Estimates, from a fitted model

# ML-estimated enthalpy of formation [eV/at.]; ML-estimated thermal conductivity κ [W/(m K)]
Hf0.95Ti0.05C0.96 [Fm-3m, no. 225] -1.08 30.8
K5TePtF7 -2.39 0.89
Au2Ag15Ni6Mg2Sr2 -0.07 37.9
TbBrO -3.27 3.14
PdNa2F6 -2.23 2.05
Mn3P2Mo4O19 -2.20 2.58
IrIn2Al9Sc3Ba -0.52 14.9
NbMn1.9Ru0.1 -0.15 4.89